These notes report only estimates from a machine-learned model of what the named methods would give, not calculations or measurements. Some random noise has been added.

Next is the Cu(111)/HfGeO4(001) (scheelite structure) boundary decorated with C at a coverage of 0.77 ML (remark: not checked against measurements), where surrogate DFT (r2SCAN) puts the separation energy per unit area (after relaxation, impurity kept on the side that minimizes the energy) at 0.3 J/m^2.
As for a vacancy of Be next to Ag on Be's site in wurtzite BeO (P63mc), the E_b (> 0 is attractive) for neutral pair from neutral constituents with surrogate hybrid DFT (HSE06) comes out at about 2.89 eV.
We consider one Au atom in an interstitial position sitting between the Ni4B3 film and the Si(100) surface (remark: an idealized interface), for which the surrogate DFT (r2SCAN) best-site segregation energy (interface minus semiconductor interior) is -2.7 eV.
Based on surrogate DFT (r2SCAN), the relaxed interfacial work of separation for the Pt(111)/Al2SiO5(001) (andalusite structure) stack with 4.1 atoms/nm² of Cl between the layers (remark: not checked against measurements) is estimated at 0.4 J/m^2.
Our surrogate DFT (r2SCAN) estimate of the interfacial dopant segregation energy for a substitutional Ge atom sitting between the NbNi3 (relaxed from COD 1522733) film and the Si(111) surface (remark: an idealized interface) is 0.0 eV.
Estimated relaxed interfacial work of separation for a film of Pt(111) on SrF2(110) (fluorite structure) with 2.8e14 atoms/cm² of C at the interface (remark: this method failed a lab check: a work of adhesion's change between two substrates) (surrogate r2SCAN+rVV10): 0.57 J/m^2.
Result for the In(101)/ZnO(11-20) (wurtzite structure) interface with 10.3 B atoms per square nanometre (remark: this method failed a lab check: a work of adhesion's change between two substrates), surrogate r2SCAN+rVV10 level, impurity-modified work of separation: 0.67 J/m^2.
With the surrogate hybrid DFT (HSE06) functional, the capture energy (drop in energy on adding one neutral interstitial to the neutral cluster) for the defect in Si (silicon) made by adding interstitial Pt to a cluster of three S substituted next to a vacancy works out to about 1.6 eV.
The surrogate DFT (r2SCAN) number for the relaxed work of adhesion of Ir(111) on OsB2(110) (ruthenium diboride structure) with 4.5 atoms/nm² of Mn between them (remark: not checked against measurements) is 3.4 J/m^2.
Using surrogate DFT (r2SCAN), we find that the interface segregation energy (referenced to the dopant inside the semiconductor, negative if the best interface site attracts it) for an interface between Mg and Si(111) containing Zn on a host lattice site (remark: an idealized interface) is -1.9 eV.
The entry for a Mn-vacancy complex (VSi–MnSi) in diamond cubic silicon (Fd-3m) records the surrogate hybrid DFT (HSE06) pair binding energy (energy released on pairing) for neutral defects as about 2.27 eV.
Property: interfacial dopant segregation energy; system: the Ru interstitial at the buried interface of a-SnO2-covered Si(100) (remark: an idealized interface; a learned potential made the glass); surrogate DFT (r2SCAN) value: -0.7 eV.
Turning to the Zr_La–Hᵢ complex in rhombohedral lanthanum aluminum oxide (R3̄c, no. 167), the surrogate hybrid DFT (HSE06) Eb for neutral pair from neutral constituents (> 0 is attractive) amounts to 1.4 eV.
In the surrogate r2SCAN+rVV10 description of the interface between Ti(0001) and Al-terminated Ti2AlC(0001) (211 MAX structure) containing an amount of O equivalent to 3/4 ML (remark: this method has passed no lab check, and failed one on pairs that react), the separation energy per unit area (after relaxation, impurity kept on the side that minimizes the energy) is about 1.8 J/m^2.
Surrogate hybrid DFT (HSE06) predicts the binding energy of the complex for neutral pair from neutral constituents (energy cost of separating the pair) for a vacancy of O next to H on O's site in cubic Sc2O3 (Ia-3) to be 1.1 eV.
Method: surrogate hybrid DFT (HSE06); property: binding energy (positive if they attract) (between neutral defects); structure: the cobalt-manganese pair (Co$_{\mathrm{Si}}$–Mn$_{\mathrm{Si}}$) in Si; value: 1.2 eV.
Checked the surrogate DFT (r2SCAN) relaxed separation energy per unit area for a film of Pt(111) on B-terminated ReB2(0001) (rhenium diboride structure) with 5.9 atoms of O per square nanometre at the interface (remark: not checked against measurements) and got 1.10 J/m^2.
For NiSi(111) (MnP structure) coated with Sb(0001), with 7.0 atoms of Cl per square nanometre at the boundary (remark: not checked against measurements), the work of separation (relaxed, with the impurity staying on whichever surface gives the lower energy) expected from surrogate DFT (r2SCAN) is 0.2 J/m^2.
